These calculated values have been blurred a little, so none is exact.

For a complex of gallium-site magnesium and oxygen-site carbon in beta-gallium oxide (No. 12) (remark: the host may rearrange around C_O–Mg_Ga(+1)), the (0/+) level relative to the valence band maximum expected from approximate PBE0 is 3.4 eV.
Q: What is the approximate HSE06 segregation energy from bulk Al0.25Ga0.75N for S substituting for N at the Al0.25Ga0.75N/GaN(0001) heterointerface (2.85×10¹⁴ per cm²)? A: about -0.07 eV.
Turning to migration of the Hf_{Sn}–V_{Sn} pair in tin dioxide (No. 136, rutile, charge state -4) (remark: r2SCAN's barrier changed by -0.36 eV from the smaller supercell to the larger, so it may not be converged in the cell's size), the approximate HSE06 highest transition-state energy among solute hops amounts to about 2.7 eV.
The approximate HSE06 value of the E_bind (isolated defects minus complex) for EF at midgap for a complex of interstitial lithium and oxygen-site carbon in monoclinic hafnium oxide is about 0.6 eV.
What does approximate HSE06 + SOC give for the valence band offset of Al0.25Ga0.75P with respect to GaAs0.25P0.75 of an Al0.25Ga0.75P/GaAs0.25P0.75 heterostructure (substrate: Al0.3125Ga0.6875P(001))? -0.41 eV.
Property: E_bind (isolated defects minus complex) for neutral pair from neutral constituents; system: a complex of tin-site potassium and oxygen-site fluorine in romarchite (tin monoxide); approximate HSE06 value: 0.8 eV.
Based on approximate r2SCAN, the highest transition-state energy among solute hops for migration of the Sn_{Ga}–V_{Ga} pair in gallium antimonide (No. 216, zinc-blende, charge state -2) is estimated at 1.92 eV.
For B-doped a-Ti0.33(Si,Ge)0.67/Si0.5Ge0.5 contact sample 4 (dopant on Si site 2, plane 4, coordination: 3 Ge + 1 Si), the segregation energy relative to the bulk expected from approximate r2SCAN (VASP, relaxed, force limit: 0.01) is -0.3 eV.
The entry for Mn migration by the vacancy mechanism in Mo (Im-3m, bcc, on Mo's site, paired with a vacancy of Mo) records the approximate r2SCAN solute–vacancy pair binding energy (negative = repulsive) as 0.1 eV.
In this work, the segregation energy relative to the bulk for B for Si in plane 4 (site 1, with 4 Si as neighbours) at a contact of amorphous Ti0.50Si0.50 on Si, sample 1 at the approximate r2SCAN (VASP, unrelaxed) level is -0.46 eV.
When a (11-23) grain boundary in Ru with S at interstitial sites 2 and 3 is treated with approximate r2SCAN, the grain boundary segregation energy per defect is about -2.46 eV.
The value we adopt for the approximate r2SCAN segregation energy relative to bulk germanium of F as an interstitial at the interface of Ge on Si(110) (0.8×10¹⁴ per cm²) is about 0.24 eV.
What does approximate r2SCAN give for the segregation energy from bulk Al0.25Ga0.75As of O in place of As at the interface of Al0.25Ga0.75As on GaAs(001) (0.78×10¹⁴ per cm²)? about -0.1 eV.
